Rough figures, taken from calculations and perturbed at random.

Approximate DFT (r2SCAN) migration barrier for 3D diffusion for diffusion of the Cl_Te-V_Te complex in zinc blende ZnTe (#216, triply positive) (remark: The guest and the vacancy have formal charges of one sign, so they may repel, and be kept together only by the definition; The lowest form's or the saddle's largest moves, in the smaller cell and then in HSE06, add up to over 0.8 Å, so HSE06's value is less sure): 1.98 eV.
Entry for interstitial Ru diffusion in θ-aluminium oxide (#12, singly positive, unpaired electrons: 1): approximate hybrid DFT (HSE06) migration barrier along [0 1 0] = about 0.1 eV.
For a system consisting of interstitial He diffusion in bcc molybdenum (#229), the approximate DFT (r2SCAN) migration barrier for 3D diffusion is 0.1 eV.
Question: For interstitial In diffusion in corundum aluminium oxide (#167, triply positive), what is the migration barrier for 3D diffusion in approximate hybrid DFT (HSE06)? Answer: 3.19 eV.
Note that the approximate DFT (r2SCAN) migration barrier for 3D diffusion for interstitial Na diffusion in bixbyite yttrium(III) oxide (#206, singly positive) is about 0.97 eV.
We consider diffusion of the Sn_Ni-V_Ni complex in orthorhombic nickel monosilicide (#62), for which the approximate DFT (r2SCAN) migration barrier along [0 1 0] is 2.54 eV.
At the approximate DFT (r2SCAN) level, the migration barrier in the (0 0 1) plane for interstitial Na diffusion in tetragonal stannous oxide (#129, singly positive) is 0.3 eV.
In the approximate hybrid DFT (HSE06) description of F migration by the interstitial mechanism in SrTiO3 (I4/mcm, tetragonal, charge -1), the migration barrier in the (1 1 0) plane is 0.7 eV.
System: As migration by the vacancy mechanism in NiSi2 (Fm-3m, fluorite-type, on Si's site, paired with a vacancy of Si); functional: approximate DFT (r2SCAN); migration barrier for 3D diffusion: about 1.4 eV.
We consider diffusion of the Zn_Ca-V_Ca complex in fluorite-type calcium fluoride (#225, doubly negative), for which the approximate hybrid DFT (HSE06) migration barrier for 3D diffusion is 1.75 eV.
For interstitial Mg diffusion in bixbyite yttrium(III) oxide (#206, doubly positive), we find the approximate hybrid DFT (HSE06) migration barrier for 3D diffusion to be 1.5 eV.
Based on approximate DFT (r2SCAN), the migration barrier for 3D diffusion for interstitial Mn diffusion in ordered zinc blende SiGe (#216, singly positive, unpaired electrons: 4) is estimated at about 0.91 eV.
For interstitial Ti diffusion in bulk 2H-tungsten diselenide (#194, singly positive, unpaired electrons: 3), the approximate DFT (r2SCAN) migration barrier in the (0 0 1) plane is about 0.62 eV.
Here the migration barrier in the (0 0 1) plane for interstitial Na diffusion in hexagonal boron nitride (#194, singly positive) is given by approximate hybrid DFT (HSE06) as about 0.35 eV.
Applied to S migration by the interstitial mechanism in Al2O3 (C2/m, θ-phase, charge 0), approximate DFT (r2SCAN) gives the migration barrier along [0 1 0] as about 0.06 eV.
At the approximate hybrid DFT (HSE06) level, the migration barrier in the (0 0 1) plane for interstitial Zn diffusion in hexagonal lanthanum(III) oxide (#164, net charge 0) is about 0.6 eV.
